Calculated results with some random noise added

monoclinic HfO2 (space group P21/c), Nb on Hf's site next to S on O's site
functional: approximate hybrid DFT (HSE06)
remark: Nb_Hf–S_O(+7) may not be converged; the host may rearrange around S_O(+6); S_O(+6) may not be converged; a level of Nb_Hf–S_O may be missing
pairing energy for (Nb<sub>Hf</sub>–S<sub>O</sub>) (q = +7) formed from Nb<sub>Hf</sub> (q = +1) + S<sub>O</sub> (q = +6) (> 0 is attractive): -2.1 eV